Estimates for ideal, clean interfaces

We ran surrogate r²SCAN+rVV10 on CoPt (100) (P4/mmm)/HfZrO$_{4}$ (001) (P$\bar{1}$) [baddeleyite (001)] (remark: this method failed a lab check: work of separation) and found that its work of separation per unit area is 1.97 J m⁻².
We ran surrogate r²SCAN+rVV10 on Ag (100) (Fm$\bar{3}$m)/SrTl (110) (Pm$\bar{3}$m) and found that its work of separation per unit area is 1.71 J m⁻².
When Pd (110) (Fm$\bar{3}$m)/TiRu (110) (Pm$\bar{3}$m) is calculated with surrogate r²SCAN+rVV10, the work of separation per unit area is 4.77 J m⁻².
When ZrTe$_{3}$ (001) (P2$_{1}$/m)/NiMnSb (100) (F$\bar{4}$3m) is calculated with surrogate r²SCAN+rVV10, the work of separation per unit area is 1.55 J m⁻².